Machine-learning estimates, not calculations

Q: What does ML-r2SCAN+rVV10 give for CuZn(110) on LiYF4(101) (remark: this method failed a lab check: a work of adhesion's change between two substrates)?
A: The reversible work per unit area to separate the interface into two free surfaces is 0.38 J m⁻².

Task: estimate the ML-r2SCAN+rVV10 result for the LaZn(110)/InP(110) interface (remark: this method failed a lab check: work of separation).
Answer: work per unit area to separate the interface into two free surfaces 1.81 J m⁻²

Q: What does ML-r2SCAN+rVV10 give for the RbLaSe2(10-14)/GeF2(011) interface?
A: The work per unit area to separate the interface into two free surfaces is 0.59 J m⁻².

Task: estimate the ML-r2SCAN+rVV10 result for the cubic C(100)/MoO3(100) interface.
Answer: work per unit area to separate the interface into two free surfaces 2.12 J m⁻²

Task: estimate the ML-r2SCAN+rVV10 result for the YMg(100)/ZnO(11-20) interface (remark: this method failed a lab check: work of separation).
Answer: work per unit area to separate the interface into two free surfaces 3.39 J m⁻²

Task: estimate the ML-r2SCAN+rVV10 result for the Th(111)/Na3As(0001) interface (remark: this method failed a lab check: work of separation).
Answer: work per unit area to separate the interface into two free surfaces 0.59 J m⁻²

Task: estimate the ML-r2SCAN+rVV10 result for the In(101)/BaAgP(0001) interface (remark: this method failed a lab check: work of separation).
Answer: work per unit area to separate the interface into two free surfaces 0.63 J m⁻²

Q: What does ML-r2SCAN+rVV10 give for the NbSb2(20-1)/CaCd2Sb2(10-11) interface (remark: this method failed a lab check: work of separation)?
A: The work per unit area to separate the interface into two free surfaces is 0.71 J m⁻².